Surrogate-model predictions

compound & system & functional & binding energy (positive if they attract) (P_O(-1) + vanadium_i(+3) → P_O–vanadium_i(+2)) [eV] \\
\hline
baddeleyite-type HfO$_{2}$ & defect pair of P on the O site and the vanadium interstitial & ML-estimated hybrid DFT (HSE06) & 1.8 \\